crystal & space group & functional & remark & result \\
\hline
amorphous Hf0.6Sm0.4O1.8 on Si & - & ML-r²SCAN with hybrid band edges & a learned potential made the glass; this method failed a lab check; 4f levels left out & conduction band offset (barrier for electrons) 1.64 eV \\
C$_{10}$H$_{15}$N$_3$O$_5$ & P2$_1$ & ML-r²SCANh & without LO-TO splitting & highest optical phonon frequency at Γ 3379 1/cm \\
Er$_4$Rh$_7$Si$_6$ & Im$\bar{3}$m & ML-r²SCAN & - & bulk elastic modulus 162 GPa \\
junction between β-AlGa$_{0.75}$In$_{0.25}$O$_3$ and β-AlGaO$_3$, (010) orientation, at the in-plane lattice constant of β-In$_{0.25}$Ga$_{1.75}$O$_3$ & - & an ML model of a dielectric-dependent hybrid + spin-orbit coupling & this method failed a lab check & barrier height for holes going from the first layer to the second layer -0.08 eV \\